Estimates from a network trained on simulations for real and hypothetical materials

## SrV4SiO12 [P6322]
ML-DFT-r2SCAN results
predicted bandgap energy: 0.64 eV

## P-43m Cu3TaSe4 (110) on top of Fd-3m Si (100), lattice match 2
ML-r²SCAN+rVV10 results
remark: this method failed a lab check
interfacial work of separation: 1.01 J/m²

## two-layer Li2CrS4 slab
ML-r²SCAN+rVV10 results
remark: this method failed a lab check
work of adhesion: 0.252 J/m²

## I-43d Y2C3(100) on Fm-3m CaS(100), fit 2
ML-r²SCAN+rVV10 results
remark: this method failed a lab check
interfacial work of separation: 0.77 J/m²

## ZrSiTe/ML Bi2Te3 junction
ML-r²SCAN+rVV10 with HSE06 band edges results
remark: this method failed a lab check
φ_Bn: -0.11 eV

## bilayer PdAsTe
ML-r²SCAN+rVV10 results
remark: this method failed a lab check
work of adhesion: 0.534 J/m²

## RhSn on Si(111), with segregated Ge
ML-r²SCAN with HSE06 band edges results
remark: this method failed a lab check
φ_Bn: 0.60 eV

## Mo1 O5 Si1 Sr1 [#15]
ML-r²SCAN+U results
remark: without LO-TO splitting
top zone-centre optical mode: 941 cm⁻¹

## amorphous Ga7Sb11S61Te21
ML-r²SCAN+D3 results
remark: a learned potential made the glass
predicted band gap excluding tail states: 1.12 eV

## Fm-3m YSe (100)/Fd-3m La2Hf2O7 (110) interface
ML-r²SCAN+rVV10 with HSE06 band edges results
remark: this method failed a lab check
φ_Bn: 1.20 eV

## Ca (111) bonded to Sn-terminated CaSnO3 (010)
ML-r²SCAN+rVV10 with HSE06 band edges results
φ_Bn: 0.27 eV

## Cd3 In2 Se6 [#146], (11-20) slab
ML-DFT-r2SCAN results
surface energy γ: 0.40 J/m²

## As1 In1 Sn3 [#9]
ML-DFT-HSE06 results
predicted bandgap energy: 0.10 eV

## P4mm PbTiO3(100) on P-1 HfZrO4(101) [baddeleyite (-101)], fit 2
ML-r²SCAN+rVV10 with HSE06 band edges results
valence-band offset (PbTiO3 minus HfZrO4): 0.98 eV

## Cu1 Hg2 In1 S4 [#121], V_Cu^×, copper chemical potential at its upper limit
ML-DFT-r2SCAN results
formation energy: 0.94 eV

## Au6 Ca1 Sr1 [#200], (211) slab
ML-DFT-r2SCAN results
electron work function: 3.55 eV

## Au (001) bonded to Ta2C (0001)
ML-r²SCAN+rVV10 results
remark: this method failed a lab check
interfacial work of separation: 4.32 J/m²

## Nb3Mo–amorphous ZrO2 interface, with 7 O/nm² at the interface
ML-DFT-r2SCAN results
remark: a learned potential made the glass; this method failed a lab check
gate electrode EWF: 4.14 eV

## Ga2 Li2 O1 Te3 [#5]
ML-HSEsol results
predicted bandgap energy: 2.30 eV

## melt-quenched amorphous Ge0.68Zr0.17Zn0.09Bi0.06O1.88
ML-r²SCAN with HSE06's shift results
remark: a learned potential made the glass; this method failed a lab check
predicted Tauc band gap: 4.70 eV

## Immm K2PtS2 (001)/Pm-3m SrSnO3 (110) junction, lattice match 2
ML-r²SCAN+rVV10 with HSE06 band edges results
valence-band offset (K2PtS2 minus SrSnO3): 2.89 eV

## amorphous Zr2Y2O7/ML WS2
ML-r²SCAN with hybrid band edges results
remark: a learned potential made the glass; this method failed a lab check
conduction-edge offset (Zr2Y2O7 relative to WS2): 2.52 eV

## Al3 Pt2 Zr1 [#123], (103) slab
an ML model of the study of adsorption in HSE06+D4 (starting from r²SCAN's structures) results
E_ads(Cl) from HSE06+D4: -2.29 eV

## amorphous Sr47Fe35Si18 oxide
ML-r²SCAN with HSE06's shift results
remark: a learned potential made the glass; this method failed a lab check
predicted Tauc band gap: 4.47 eV

## Ca1 Mg3 Se4 [#160]
ML-DFT-r2SCAN results
high-frequency dielectric constant ε_∞: 4.12

## Ba3 Li2 Na4 P6 [#65], (010) slab, from the bulk band edges
ML-DFT-HSE06 results
IP: 2.07 eV

## Mg1 S4 Si1 Sr2 [#121], Si_Mg
ML-DFT-HSE06 results
remark: further charges may be stable
E(0/+) - E_VBM: 0.99 eV

## amorphous MgxBe1−xO (x = 0.6)/Ga2AsSb
ML-r²SCAN with hybrid band edges results
remark: a learned potential made the glass; this method failed a lab check
conduction-edge offset (Mg0.6Be0.4O1 relative to Ga2AsSb): 2.66 eV

## LaFeO3 [R-3c]
ML-DFT-r2SCAN results
electronic dielectric permittivity ε_el (r2SCAN meta-GGA): 6.04

## La1 Se3 Zr1 [#63]
ML-r²SCAN+rVV10 results
Drude plasma frequency: 2.47 eV

## Ba1 Mo4 O16 Y2 [#15]
ML-DFT-HSE06 results
predicted bandgap energy: 4.82 eV

## Si (111)–WN interface
ML-DFT-r2SCAN results
interface energy: -1.69 J/m²